Q: What does ML-r²SCAN give for RbZn2VMoO8 (space group C2/c)?
A: The integrated intensity of the strongest infrared absorption band is 1843 km/mol.

Q: What does ML-r²SCAN give for NaAlAs2O7 (space group P-1, no. 2)?
A: The integrated intensity of the strongest infrared absorption band is 970 km/mol.

Task: estimate the ML-r²SCAN result for Na2PbO2 (space group P-1).
Answer: integrated intensity of the strongest infrared absorption band 508 km/mol

Q: What does ML-r²SCAN give for Na3VO2S2 (space group Pbca, no. 61)?
A: The integrated intensity of the strongest infrared absorption band is 753 km/mol.

Q: What does ML-r2SCAN+U and HSE06 give for Na8CoO6 (space group P63cm, no. 185)?
A: The integrated intensity of the strongest infrared absorption band is 1130 km/mol.

Task: estimate the ML-r2SCAN+rVV10 and HSE06 result for Cu2RuO5 (space group P4mm, no. 99).
Answer: integrated intensity of the strongest infrared absorption band 1850 km/mol

Task: estimate the ML-r²SCAN result for BaCa6O(PO4)4 (space group R-3m, no. 166).
Answer: integrated intensity of the strongest infrared absorption band 4046 km/mol

Q: What does ML-r²SCAN give for CaSc2AgOF7 (space group R3)?
A: The integrated intensity of the strongest infrared absorption band is 1399 km/mol.

Q: What does ML-PBEsol+U give for C8H8O5 (space group P-1, no. 2)?
A: The integrated intensity of the strongest infrared absorption band is 2334 km/mol.

Task: estimate the ML-r²SCAN result for AgBiMo2O8 (space group I4cm, no. 108).
Answer: integrated intensity of the strongest infrared absorption band 4344 km/mol

Task: estimate the ML-r²SCAN result for Hf2RuPdSb2 (space group I-42d, no. 122).
Answer: integrated intensity of the strongest infrared absorption band 687 km/mol

Task: estimate the ML-r²SCAN result for Be18Zn12Se5S25 (space group P1).
Answer: integrated intensity of the strongest infrared absorption band 2091 km/mol

Task: estimate the ML-r²SCAN result for BaSrLu6Mo2O17 (space group P-1).
Answer: integrated intensity of the strongest infrared absorption band 2966 km/mol

Task: estimate the ML-r²SCAN result for AcNiSb (space group F-43m, no. 216).
Answer: integrated intensity of the strongest infrared absorption band 274 km/mol

Q: What does ML-r²SCAN give for LaY7AlIn7Te8O48 (space group P-31c, no. 163)?
A: The integrated intensity of the strongest infrared absorption band is 5334 km/mol.

Task: estimate the ML-r²SCAN result for TaSbO4 (space group P-1, no. 2).
Answer: integrated intensity of the strongest infrared absorption band 1182 km/mol

Task: estimate the ML-r²SCAN result for Bi4MnS7 (space group C2/m, no. 12).
Answer: integrated intensity of the strongest infrared absorption band 2781 km/mol

Task: estimate the ML-r2SCAN+rVV10 and r2SCAN result for CaGd2Sn4Te4Se5 (space group P1, no. 1).
Answer: integrated intensity of the strongest infrared absorption band 924 km/mol

Q: What does ML-r2SCAN+U and HSE06 give for BiSnTe3 (space group R3, no. 146)?
A: The integrated intensity of the strongest infrared absorption band is 751 km/mol.

Task: estimate the ML-r2SCAN and PBEsol+U result for LaNi2O4 (space group C2/c).
Answer: integrated intensity of the strongest infrared absorption band 877 km/mol

Task: estimate the ML-r²SCAN result for LiSr4CuO4(CO3)2 (space group I-42m).
Answer: integrated intensity of the strongest infrared absorption band 3288 km/mol

Task: estimate the ML-r²SCAN result for BaSr2MgSi2O8 (space group P-3m1, no. 164).
Answer: integrated intensity of the strongest infrared absorption band 2746 km/mol

Task: estimate the ML-r²SCAN result for RbCaAlAgF7 (space group P21).
Answer: integrated intensity of the strongest infrared absorption band 404 km/mol

Task: estimate the ML-r²SCAN result for Li2ZnAlF7 (space group Imma, no. 74).
Answer: integrated intensity of the strongest infrared absorption band 497 km/mol